All results below come from a machine-learned surrogate that estimates what the named method would give; none is a calculation or measurement. Some random noise has been added.

Within the estimated r2SCAN+rVV10 approximation, the work of separation (relaxed separated slabs minus the joined interface, per unit area, with the impurity on its preferred side) for a film of Na(110) on TaN(001) (rock salt type) with boron at 1.78 monolayer coverage at the interface (remark: this method has passed no lab check, and failed one on pairs that react) takes the value 1.84 J/m^2.
The estimated r2SCAN result for the relaxed film-substrate work of separation of the Au(111)/fluorite-type CeO2(110) stack with 4.8 chromium atoms per square nanometre between the layers (remark: not checked against measurements) is about 1.9 J/m^2.
Applied to In(101) on Ti-terminated Mn5Si3-type Ti5Si3(0001) with an amount of fluorine equivalent to 1.06 ML where the two meet (remark: this method has passed no lab check, and failed one on pairs that react), estimated r2SCAN+rVV10 gives the relaxed work of separation (impurity left on the energetically preferred surface) as 0.5 J/m^2.
System: the Mo(110)-on-β-YF3-type YF3(010) interface carrying boron at 2.4 atoms per nm² (remark: not checked against measurements); functional: estimated r2SCAN; film-substrate work of separation (including relaxation, with the impurity remaining on the surface where it is more stable): 0.28 J/m^2.
